## monoclinic ordered CaHf0.5Zr0.5O3 (No. 14)
ML-r2SCAN results
total (electronic + ionic) dielectric constant: 32

## crystalline Zr3Ni on an a-HfO2 substrate, interfacial oxygen 2 nm⁻²
ML-r2SCAN results
remark: a learned potential made the glass
unrelaxed work of separation: 3.8 J/m2

## CoAsS(010) [Pca21] with an YSi2(001) [I41/amd] overlayer
ML-r²SCAN+rVV10 results
remark: this method failed a lab check
separation work: 1.6 J/m2

## cubic InAuCuY (No. 216)
ML-r2SCAN results
plasma energy: 5.5 eV

## monoclinic Li10H17Cl3O4 (No. 4)
ML-r²SCAN+rVV10 results
m_h: 12 mₑ

## Sr0.5Pb0.5Sn0.75Ti0.25O3/LaIn0.5Al0.5O3 heterojunction, pseudomorphic on La0.5Y0.5ScO3(001)
an ML model of a dielectric-dependent hybrid + spin-orbit coupling results
remark: this method failed a lab check
conduction band offset E_c(LaAl0.5In0.5O3) − E_c(Sr0.5Pb0.5Sn0.75Ti0.25O3): 1.7 eV

## tetragonal HgGeN2 (No. 122)
ML-r2SCAN results
clamped-ion dielectric permittivity ε(∞): 9

## PbTe(100) [Fm-3m] grown on Cs2O(10-14) [R-3m]
ML-r²SCAN+rVV10 with HSE06 band edges results
valence band offset E_v(PbTe) − E_v(Cs2O): 0.2 eV

## NbPd3/ZnSe(001) interface
ML-r2SCAN results
specific interfacial energy: 0.9 J/m2

## amorphous (SiO2)0.913(Lu2O3)0.087
ML-r2SCAN results
remark: a learned potential made the glass
ε(0): 5.2

## K3ReO5 (P3121)
ML-r²SCAN0 results
total (electronic + ionic) dielectric constant: 7

## orthorhombic GeC (No. 39)
an ML model of a calculation of effective masses (r²SCAN on HSE06's structure, without spin-orbit coupling) results
mean hole effective mass m_h*: 0.6 mₑ

## hexagonal Ga3Y2O7 (No. 194)
ML-r2SCAN results
E_f: -2.6 eV/atom

## orthorhombic SnPtO4 (No. 65)
ML-r2SCAN results
bulk modulus B_0: 225 GPa

## Y2C(0001) [R-3m]/As2Se3(010) [P21/c] contact
ML-r²SCAN+rVV10 with HSE06 band edges results
remark: this method failed a lab check
φ_Bn: 1.1 eV

## Ti(10-11) [P63/mmc] with a VTc(110) [Pm-3m] overlayer, lattice match 2
ML-r²SCAN+rVV10 results
remark: this method failed a lab check
separation work: 5.2 J/m2

## Ca6Si2SeO (Pnma), N on O's site, in the growth that favours it most
ML-r²SCAN+rVV10 with HSE06 band edges results
remark: further charges may be stable
defect formation energy with E_F halfway between the VBM and CBM: -0.3 eV

## amorphous Ge16Sb9S75 (at.%)
ML-r²SCAN+D3 results
remark: a learned potential made the glass
estimated electronic gap not counting tail states: 2.2 eV

## orthorhombic NiRb2As2 (No. 63)
ML-r²SCAN+rVV10 results
total (electronic + ionic) dielectric constant: 11

## tetragonal Sn2ZnTm(201) (No. 129)
ML-r2SCAN results
surface formation energy: 0.8 J/m2

## Pd(111)/Re-terminated ReB2(0001) interface
ML-r²SCAN+rVV10 results
remark: this method failed a lab check
ideal work of separation (W_sep): 5.0 J/m2

## ThOSe(001) [P4/nmm] with a Gd2BiO2(103) [I4/mmm] overlayer
ML-r²SCAN+rVV10 results
remark: this method failed a lab check
separation work: 1.0 J/m2

## tetragonal AuPt3Ba2Ge4 (No. 115)
ML-r2SCAN results
modulus of rigidity: 32 GPa

## rhombohedral Ta2TiGaO6 (No. 146)
ML-r²SCAN+U results
CBM effective mass: 5 mₑ

## GaN(10-10) [P63mc] grown on In2Ge2O7(010) [C2/m], lattice match 2
ML-r²SCAN+rVV10 with HSE06 band edges results
valence band offset E_v(GaN) − E_v(In2Ge2O7): 1.9 eV

## YAg/AlP(110) interface
ML-r²SCAN with HSE06 band edges results
remark: this method failed a lab check
φ_Bn: 0.4 eV

## hexagonal GaSr6N5 (No. 193)
ML-r2SCAN results
total (electronic + ionic) dielectric constant: 15

## amorphous Sb9Se81Te10
ML-r²SCAN+D3 results
remark: a learned potential made the glass
E_form: 0.1 eV/atom

## monoclinic Cd2Zn5Be3Se10 (No. 8)
ML-r2SCAN results
total (electronic + ionic) dielectric constant: 9

## monoclinic Ag5Ni7Te8Se6 (No. 12)
ML-HSE06 results
estimated E_gap: 0.0 eV

## amorphous Si74Ti26 oxynitride with 19% N
ML-r²SCAN with HSE06's shift results
remark: a learned potential made the glass; this method failed a lab check
estimated band gap energy by the Tauc method: 3.9 eV

## monoclinic Ir2Ag2ScCa16Sr (No. 12)
ML-r2SCAN results
electrical resistivity at 300 K: 38 μΩ-cm